At the ML-r²SCAN+rVV10 level, the nickel (001)–ruthenium monosilicide (110) interface (remark: this method failed a lab check) shows an interface separation energy of 4.39 J/m².
At the ML-r²SCAN+rVV10 level, the osmium (0001)–titanium nitride (001) interface (remark: this method failed a lab check) shows an interface separation energy of 2.91 J/m².
At the ML-r²SCAN+rVV10 level, the silver (111)–MgB-ended magnesium diboride (10−14) interface (remark: this method failed a lab check) shows an interface separation energy of 1.87 J/m².
According to ML-r²SCAN+rVV10, CuAu(101) on VB(111) (CrB structure) (remark: this method failed a lab check) has an interface separation energy of 3.16 J/m².
According to ML-r²SCAN+rVV10, the rhodium (001)–divanadium carbide (111) interface (remark: this method failed a lab check) has an interface separation energy of 4.91 J/m².
At the ML-r²SCAN+rVV10 level, the cerium (111)–tantalum carbide (110) interface (remark: this method failed a lab check) shows an interface separation energy of 4.43 J/m².
At the ML-r²SCAN+rVV10 level, the calcium (111)–Ta-ended tungsten carbide-structured tantalum nitride (10−12) interface (remark: this method failed a lab check) shows an interface separation energy of 2.37 J/m².
At the ML-r²SCAN+rVV10 level, the nickel monoaluminide (110)–bixbyite-structured indium oxide (110) interface (remark: this method failed a lab check) shows an interface separation energy of 1.86 J/m².
At the ML-r²SCAN+rVV10 level, the Pt3Sn (111)–TaN-ended tungsten carbide-structured tantalum nitride (10−11) interface (remark: this method failed a lab check) shows an interface separation energy of 3.26 J/m².
At the ML-r²SCAN+rVV10 level, the rhodium (001)–tantalum monoboride (111) interface (remark: this method failed a lab check) shows an interface separation energy of 5.53 J/m².
At the ML-r²SCAN+rVV10 level, the gold (001)–strontium orthotitanate (001) interface (remark: this method failed a lab check) shows an interface separation energy of 0.91 J/m².
According to ML-r²SCAN+rVV10, Ni(111) on N-ended Ta2N(0001) (ε-Fe2N structure) (remark: this method failed a lab check) has an interface separation energy of 2.76 J/m².
According to ML-r²SCAN+rVV10, the iron (110)–potassium chloride (110) interface (remark: this method failed a lab check) has an interface separation energy of 0.57 J/m².
At the ML-r²SCAN+rVV10 level, the molybdenum (110)–titanium monosilicide (001) interface (remark: this method failed a lab check) shows an interface separation energy of 4.13 J/m².
At the ML-r²SCAN+rVV10 level, the rhenium (0001)–calcium oxide (001) interface (remark: this method failed a lab check) shows an interface separation energy of 1.00 J/m².
At the ML-r²SCAN+rVV10 level, the lead (001)–tantalum monoboride (111) interface (remark: this method failed a lab check) shows an interface separation energy of 1.73 J/m².
According to ML-r²SCAN+rVV10, Pt3Sn(111) on ZnWO4(010) (wolframite structure) (remark: this method failed a lab check) has an interface separation energy of 0.76 J/m².
At the ML-r²SCAN+rVV10 level, the calcium (111)–lithium tantalate (11−20) interface (remark: this method failed a lab check) shows an interface separation energy of 1.76 J/m².
At the ML-r²SCAN+rVV10 level, the nickel (111)–sodium chloride (001) interface (remark: this method failed a lab check) shows an interface separation energy of 0.47 J/m².
According to ML-r²SCAN+rVV10, the magnesium (0001)–hafnium carbide (001) interface (remark: this method failed a lab check) has an interface separation energy of 1.60 J/m².
According to ML-r²SCAN+rVV10, the Cu3Au (111)–sodium tantalate (010) interface (remark: this method failed a lab check) has an interface separation energy of 0.61 J/m².
At the ML-r²SCAN+rVV10 level, the gallium (010)–yttrium fluoride (001) interface (remark: this method failed a lab check) shows an interface separation energy of 0.48 J/m².
At the ML-r²SCAN+rVV10 level, In(101) on LiNbO3(11−20) (lithium niobate structure) (remark: this method failed a lab check) shows an interface separation energy of 0.46 J/m².
According to ML-r²SCAN+rVV10, the lanthanum (001)–cadmium fluoride (111) interface (remark: this method failed a lab check) has an interface separation energy of 2.32 J/m².
According to ML-r²SCAN+rVV10, the titanium aluminide (101)–MoN-ended molybdenum mononitride (11−20) interface (remark: this method failed a lab check) has an interface separation energy of 4.06 J/m².
At the ML-r²SCAN+rVV10 level, the CuZn (110)–barium fluoride (110) interface (remark: this method failed a lab check) shows an interface separation energy of 0.39 J/m².
According to ML-r²SCAN+rVV10, Ta(110) on TaC(110) (rock salt structure) (remark: this method failed a lab check) has an interface separation energy of 5.34 J/m².
According to ML-r²SCAN+rVV10, Mg(0001) on ZnO(10−10) (wurtzite structure) (remark: this method failed a lab check) has an interface separation energy of 1.65 J/m².
At the ML-r²SCAN+rVV10 level, the chromium (110)–molybdenum diboride (01−12) interface (remark: this method failed a lab check) shows an interface separation energy of 4.06 J/m².
At the ML-r²SCAN+rVV10 level, the chromium (110)–calcium fluoride (110) interface (remark: this method failed a lab check) shows an interface separation energy of 0.72 J/m².
According to ML-r²SCAN+rVV10, the cadmium (0001)–B-ended scandium diboride (0001) interface (remark: this method failed a lab check) has an interface separation energy of 2.18 J/m².
According to ML-r²SCAN+rVV10, the nickel (111)–dimolybdenum nitride (101) interface (remark: this method failed a lab check) has an interface separation energy of 3.74 J/m².